Estimated by a model fitted to DFT

Calculations on Pnma FeB(210) on Pm-3m KMgF3(100) with surrogate r2SCAN+rVV10 (remark: this method failed a lab check: work of separation) yield a work per unit area to separate the interface into two free surfaces of 0.65 J m⁻².

With surrogate r2SCAN+rVV10, we obtain for AlB2-type YSi2(10-11) on trigonal Sc2C(01-11) a work per unit area to separate the interface into two free surfaces of 2.14 J m⁻².

With surrogate r2SCAN+rVV10, we obtain for monoclinic Ir4Si5(001) on bcc Cs(100) a work per unit area to separate the interface into two free surfaces of 1.31 J m⁻².

With surrogate r2SCAN+rVV10, we obtain for Fm-3m Xe(111) on Pbam Ca2SnO4(010) a work per unit area to separate the interface into two free surfaces of 0.24 J m⁻².

Calculations on δ-Ni2Si(001) on ZrSi2-type HfGe2(021) with surrogate r2SCAN+rVV10 yield a work per unit area to separate the interface into two free surfaces of 2.71 J m⁻².

Calculations on orthorhombic ScGe(111) on hexagonal Li3As(10-11) with surrogate r2SCAN+rVV10 (remark: this method failed a lab check: work of separation) yield a work per unit area to separate the interface into two free surfaces of 1.03 J m⁻².

Calculations on cubic Co2MnSi(110) on cubic LaRh2(110) with surrogate r2SCAN+rVV10 yield a work per unit area to separate the interface into two free surfaces of 3.49 J m⁻².

With surrogate r2SCAN+rVV10, we obtain for cubic TiIr3(100) on cubic ZnS(110) (remark: this method failed a lab check: work of separation) a work per unit area to separate the interface into two free surfaces of 2.6 J m⁻².

Calculations on fcc Al(111) on hexagonal BeO(11-20) with surrogate r2SCAN+rVV10 (remark: this method failed a lab check: work of separation) yield a work per unit area to separate the interface into two free surfaces of 0.44 J m⁻².

With surrogate r2SCAN+rVV10, we obtain for tetragonal FePt(001) on hexagonal ScTe(10-10) a work per unit area to separate the interface into two free surfaces of 1.57 J m⁻².

With surrogate r2SCAN+rVV10, we obtain for Pm-3n Mo3Ge(100) on Pm-3m NdCd(110) a work per unit area to separate the interface into two free surfaces of 2.91 J m⁻².

Calculations on Cu(001) on Nb-terminated NbB2(0001) with surrogate r2SCAN+rVV10 (remark: this method has passed no lab check, and failed one on pairs that react) yield a reversible work per unit area to separate the interface into two free surfaces of 4.55 J m⁻².